Neural-network predictions (not simulated directly)

[ML-HSE06 hybrid DFT] monoclinic At18 F7 Rh1 Sn4 Sr3 in Cm, V_Sr (remark: further charges may be stable): (0/-) level relative to the valence band maximum = 0.27 eV
[ML-HSE06 hybrid DFT] orthorhombic Bi2 O1 S1 Sb2 Se4 in P21212, N_S (remark: further charges may be stable): (0/-) level relative to the valence band maximum = 0.04 eV
[ML-HSE06 hybrid DFT] orthorhombic HfSnO4 (hafnium tin oxide) in Cmmm, Ti_Hf (remark: further charges may be stable): (0/-) level relative to the valence band maximum = 3.74 eV
[ML-HSE06 hybrid DFT] rhombohedral Ca1 Ru1 Sb2 Te6 in R-3c, V_Ru (remark: further charges may be stable): (0/-) level relative to the valence band maximum = 0.14 eV
[ML-r²SCAN with HSE06 band edges] monoclinic Cu3SnP7 (copper tin phosphide) in P21/m, Cu_P (remark: further charges may be stable): (0/-) level relative to the valence band maximum = 0.39 eV
[ML-r²SCAN with HSE06 band edges] L-Mg2NF, vanadium incorporated on the magnesium sublattice (remark: further charges may be stable): (0/-) level relative to the valence band maximum = 3.60 eV
[ML-r²SCAN with HSE06 band edges] Sn2AlNbO6 in I4/m, N on O's site (remark: further charges may be stable): (0/-) level relative to the valence band maximum = 0.32 eV
[ML-r²SCAN with HSE06 band edges] monoclinic B4 H13 Li6 N9 Te2 in C2/m, As_H (remark: further charges may be stable): (0/-) level relative to the valence band maximum = 2.70 eV